A machine-learned model estimated all of the following values to approximate the stated functional; they are not calculations or measurements. Some random noise has been added.

Evaluating the film-substrate work of separation (including relaxation, with the impurity remaining on the surface where it is more stable) for the Cd(0001)/B-ended CuAl2-type Mo2B(001) interface with Al at 3.3 atoms per nm² (remark: not checked against measurements) with ML-estimated r2SCAN gives about 1.38 J/m².
In this work, the separation energy per unit area (after relaxation, impurity kept on the side that minimizes the energy) for an interface holding an amount of N equivalent to 0.58 ML between Re(0001) and MoC(10-10) (tungsten carbide structure) (remark: this method has passed no lab check, and failed one on pairs that react) at the ML-estimated r2SCAN+rVV10 level is 2.6 J/m2.
The ML-estimated r2SCAN value of the relaxed work of separation (impurity left on the energetically preferred surface) for the Sb(0001)/β-gallia-type Al2O3(100) stack with Cl at 0.33 monolayer coverage between the layers (remark: not checked against measurements) is about 0.1 J/m².
For the TiN(001)/ilmenite-type ZnTiO3(10-14) junction incorporating N at 10.6 atoms per nm² (remark: this method failed a lab check: a work of adhesion's change between two substrates), we find the ML-estimated r2SCAN+rVV10 relaxed interfacial work of separation to be about 0.3 J/m².
For Sn(100) bonded to B-ended aluminium diboride-type HfB2(0001) with 8.8 atoms of H per square nanometre in between (remark: not checked against measurements), the ML-estimated r2SCAN relaxed work of separation is 0.23 J/m2.
We report the ML-estimated r2SCAN interfacial work of separation (both surfaces relaxed, impurity retained by the one that binds it more strongly) for Na(110)/TiSi2(001) (C54 structure) with 12.3 N atoms per square nanometre between film and substrate (remark: not checked against measurements) as 1.2 J/m².
